{"formula": "Rh2Ag3Au2", "sg": "C2/m", "xc": "ML-r²SCAN", "plasma frequency [eV]": 4.0}
{"formula": "ML WSSe (S side down) on a PdTe2 electrode", "xc": "ML-r2SCAN+rVV10", "unrelaxed work of separation W_sep [J/m²]": 0.3}
{"formula": "Y8Ir21Rh3", "sg": "Aea2", "xc": "ML-r²SCAN", "intrinsic resistivity at 300 K [micro-ohm cm]": 98}
{"formula": "Bi2Ge2O5", "sg": "P-3m1", "case": "neutral O vacancy, O-rich", "xc": "ML-HSE06+D3", "formation enthalpy [eV]": 2.9}
{"formula": "Ba6LaZn3Ga2", "sg": "Pmc21", "xc": "ML-r²SCAN", "bulk elastic modulus [GPa]": 20}
{"formula": "Zr4CsSb5", "sg": "Immm", "xc": "ML-r2SCAN+rVV10", "plasma frequency [eV]": 2.8}
{"formula": "CuAu(101) coating on ZnO(10−10)", "xc": "ML-r2SCAN+rVV10 with HSE06 band edges", "electron injection barrier [eV]": 0.4}
{"formula": "GeSn (6.25% Sn)/ZnMgS (43.75% Zn) heterojunction, strained to GaSb (001)", "xc": "ML-HSE06 with spin–orbit coupling", "remark": "this method failed a lab check", "electron barrier from Ge0.9375Sn0.0625 into Zn0.4375Mg0.5625S [eV]": 0.8}
{"formula": "IrF4", "sg": "P212121", "xc": "ML-r²SCAN", "bulk elastic modulus [GPa]": 41}
{"formula": "amorphous SiO2/HfO2 with an oxide layer of 50% B and 50% U, at 3.6×10¹⁴ cations/cm²", "xc": "ML-r²SCAN", "remark": "a learned potential made the glass; this method failed a lab check; the HfO2 is largely crystalline", "ΔVt [V]": -0.28}
{"formula": "BiIn2RhS6", "sg": "P21/m", "xc": "ML-r2SCAN and r2SCAN+rVV10", "static dielectric constant": 20}
{"formula": "hexagonal MoTe2(0001) with an orthorhombic ZrSi(001) overlayer", "xc": "ML-r2SCAN+rVV10", "remark": "this method failed a lab check", "interfacial work of separation [J/m²]": 0.7}
{"formula": "SrNi2F6", "sg": "P-31m", "xc": "ML-r2SCAN+U+rVV10", "average electron effective mass [mₑ]": 16}
{"formula": "Sr4NiO5", "sg": "I-4", "xc": "ML-HSE", "electronic contribution to the dielectric constant": 3.5}
{"formula": "Y2Te3", "sg": "Fddd", "case": "temperature: 300", "xc": "ML-r2SCAN+rVV10", "average lattice thermal conductivity κL at 300 K without isotope scattering (Boltzmann transport equation, r2SCAN) [W/(m·K)]": 2.9}
{"formula": "amorphous Sb28Te61S11", "xc": "ML-r2SCAN with HSE06's shift", "remark": "a learned potential made the glass; this method failed a lab check", "predicted band gap energy by the Tauc method [eV]": 0.6}
{"formula": "Sr2LaTaO6", "sg": "R-3", "xc": "ML-r²SCAN", "average electron effective mass [mₑ]": 0.9}
{"formula": "Ta4PtZn2", "sg": "P6222", "xc": "ML-r²SCAN", "plasma frequency [eV]": 2.8}
{"formula": "MgCo3(P2O7)2", "sg": "P21/c", "xc": "ML-r2SCAN+U", "remark": "without LO-TO splitting", "highest Γ-point phonon frequency [cm-1]": 1225}
{"formula": "LaAl0.25Y0.75O3/PbSnO3 on PbZr0.25Sn0.75O3(001)", "xc": "an ML model of a dielectric-dependent hybrid with spin–orbit coupling", "remark": "this method failed a lab check", "hole barrier from LaAl0.25Y0.75O3 into PbSnO3 [eV]": -0.6}
{"formula": "Rb2V3PbF15", "sg": "Cmm2", "case": "point defect Va_F", "xc": "ML-r2SCAN with HSE06 band edges", "remark": "further charges may be stable", "(0/-) charge transition level above the VBM [eV]": 3.7}
{"formula": "BaHf6N9", "sg": "P-31m", "xc": "ML-r²SCAN", "intrinsic resistivity at 300 K [micro-ohm cm]": 108}
{"formula": "ZrRh4C4", "sg": "P-3m1", "xc": "ML-GW (G0W0@HSE06)", "predicted electronic band gap [eV]": 0.1}
{"formula": "Y5ZrTl3Si6", "sg": "Imm2", "xc": "ML-r²SCAN", "G-modulus [GPa]": 47}
{"formula": "monoclinic SrGeO3(10-1) with a body-centered cubic Mo(100) overlayer", "xc": "ML-r2SCAN+rVV10", "remark": "this method failed a lab check", "interfacial work of separation [J/m²]": 1.7}
{"formula": "amorphous Si69Sr31 oxide", "xc": "ML-r²SCAN", "remark": "a learned potential made the glass", "E_form [eV/atom]": -3.1}
{"formula": "NaNbO3 (120)", "sg": "P42/m", "case": "from the bulk band edges", "xc": "ML-r²SCAN", "E_vac − E_VBM [eV]": 7.2}
{"formula": "BaC2S2O6F6", "sg": "C2/c", "xc": "ML-r2SCAN+rVV10", "remark": "without LO-TO splitting", "highest Γ-point phonon frequency [cm-1]": 1331}
{"formula": "cubic BaSnO3(110) with a hexagonal HfB2(10-11) overlayer", "xc": "ML-r2SCAN+rVV10", "remark": "this method failed a lab check", "interfacial work of separation [J/m²]": 2.7}
{"formula": "YbZr3Ti2B4 (311)", "sg": "P4/mbm", "xc": "ML-r²SCAN", "work function [eV]": 3.4}
{"formula": "a-Hf17.4La11.4Zr9.1O45.9N16.1", "xc": "ML-r2SCAN with HSE06's shift", "remark": "a learned potential made the glass; this method failed a lab check", "predicted band gap energy by the Tauc method [eV]": 3.6}
{"formula": "Ba6La3Ga2GeV6O27", "sg": "P-31m", "xc": "ML-r²SCAN", "ΔEf [eV/atom]": -3.0}